Approximate values from a learned model for possibly hypothetical materials (not first-principles results):

Formula	Theory	Remark	Result
In0.375Ga0.625P0.5Sb0.5/In0.125Al0.25Ga0.625P on In0.875Al0.125As(001)	ML-HSE06 + SOC	this method failed a lab check	VBO (In₀.₃₇₅Ga₀.₆₂₅P₀.₅Sb₀.₅ − In₀.₁₂₅Al₀.₂₅Ga₀.₆₂₅P) 0.34 eV
CdO/CdₓZn₁₋ₓO (x = 0.25), strained to ZnO (0001)	ML-HSE06 + SOC	this method failed a lab check	VBO (CdO − Cd₀.₂₅Zn₀.₇₅O) 0.23 eV
InP/InₓAl₁₋ₓAs (x = 0.0625), strained to InP (110)	ML-HSE06 + SOC	this method failed a lab check	VBO (InP − In₀.₀₆₂₅Al₀.₉₃₇₅As) -0.09 eV
AlAs0.6875P0.3125/GaP on Al0.1875Ga0.8125As(001)	ML-HSE06 + SOC	this method failed a lab check	VBO (AlAs₀.₆₈₇₅P₀.₃₁₂₅ − GaP) -0.39 eV
Si/Si₁₋ₓGeₓ (x = 0.25), strained to Si₀.₃₄₃₇₅Ge₀.₆₅₆₂₅ (001)	ML-HSE06 + SOC	this method failed a lab check	VBO (Si − Si₀.₇₅Ge₀.₂₅) -0.11 eV
Hg₀.₃₁₂₅Zn₀.₆₈₇₅Se₀.₅₆₂₅Te₀.₄₃₇₅/In₀.₂₅Al₀.₇₅As₀.₁₈₇₅Sb₀.₈₁₂₅, strained to InP (001)	ML-HSE06 + SOC	this method failed a lab check	VBO (Hg₀.₃₁₂₅Zn₀.₆₈₇₅Se₀.₅₆₂₅Te₀.₄₃₇₅ − In₀.₂₅Al₀.₇₅As₀.₁₈₇₅Sb₀.₈₁₂₅) -0.63 eV
In0.5Ga0.5As/Hg0.6875Mg0.3125S on Cd0.5625Mg0.4375S(001)	ML-HSE06 + SOC	this method failed a lab check	VBO (In₀.₅Ga₀.₅As − Hg₀.₆₈₇₅Mg₀.₃₁₂₅S) 1.03 eV
GaAs₁₋ₓPₓ (x = 0.5625)/AlP₁₋ₓSbₓ (x = 0.0625), strained to In₀.₄₃₇₅Ga₀.₅₆₂₅P (001)	ML-HSE06 + SOC	this method failed a lab check	VBO (GaAs₀.₄₃₇₅P₀.₅₆₂₅ − AlP₀.₉₃₇₅Sb₀.₀₆₂₅) 0.49 eV
GaAs/Ge₁₋ₓSnₓ (x = 0.03125), strained to GaAs (001)	ML-HSE06 + SOC	this method failed a lab check	VBO (GaAs − Ge₀.₉₆₈₇₅Sn₀.₀₃₁₂₅) -0.64 eV
ZnS₁₋ₓTeₓ (x = 0.5625)/Al₀.₁₈₇₅Ga₀.₈₁₂₅As₀.₅₆₂₅P₀.₄₃₇₅, strained to Si (110)	ML-HSE06 + SOC	this method failed a lab check	VBO (ZnS₀.₄₃₇₅Te₀.₅₆₂₅ − Al₀.₁₈₇₅Ga₀.₈₁₂₅As₀.₅₆₂₅P₀.₄₃₇₅) 0.06 eV
GaSb/GaAs₁₋ₓSbₓ (x = 0.75), strained to In₀.₇₅Al₀.₂₅As (110)	ML-HSE06 + SOC	this method failed a lab check	VBO (GaSb − GaAs₀.₂₅Sb₀.₇₅) 0.22 eV
Zn₀.₅₆₂₅Cd₀.₄₃₇₅Se₀.₃₇₅Te₀.₆₂₅/AlSb, strained to In₀.₃₇₅Al₀.₆₂₅As (001)	ML-HSE06 + SOC	this method failed a lab check	VBO (Zn₀.₅₆₂₅Cd₀.₄₃₇₅Se₀.₃₇₅Te₀.₆₂₅ − AlSb) -0.67 eV
InₓAl₁₋ₓAs (x = 0.0625)/Al₀.₆₂₅Ga₀.₃₇₅As₀.₃₇₅Sb₀.₆₂₅, strained to Al₀.₆₂₅Ga₀.₃₇₅Sb (001)	ML-HSE06 + SOC	this method failed a lab check	VBO (In₀.₀₆₂₅Al₀.₉₃₇₅As − Al₀.₆₂₅Ga₀.₃₇₅As₀.₃₇₅Sb₀.₆₂₅) -0.40 eV
Si₁₋ₓGeₓ (x = 0.5625)/Si₁₋ₓGeₓ (x = 0.125), strained to Si (001)	ML-HSE06 + SOC	this method failed a lab check	VBO (Si₀.₄₃₇₅Ge₀.₅₆₂₅ − Si₀.₈₇₅Ge₀.₁₂₅) 0.46 eV
In0.125Ga0.875As/GaP on GaP(110)	ML-HSE06 + SOC	this method failed a lab check	VBO (In₀.₁₂₅Ga₀.₈₇₅As − GaP) 0.87 eV
Si₁₋ₓGeₓ (x = 0.375)/Si₀.₅Ge₀.₄₃₇₅Sn₀.₀₆₂₅, strained to GaAs (110)	ML-HSE06 + SOC	this method failed a lab check	VBO (Si₀.₆₂₅Ge₀.₃₇₅ − Si₀.₅Ge₀.₄₃₇₅Sn₀.₀₆₂₅) -0.09 eV